Crystal & Symmetry & Theory & Remark & Result \\
\hline
PdSi/O-terminated diamond(110) Schottky contact & - & ML-r²SCAN with HSE06 band edges & this method failed a lab check & n-type barrier height 3.32 eV \\
(001)-oriented Sc$_{6}$Zr$_{5}$Mn$_{3}$N$_{16}$ surface & Amm2 & ML-DFT-PBEsol & - & γ$_{surf}$ 1.39 J/m2 \\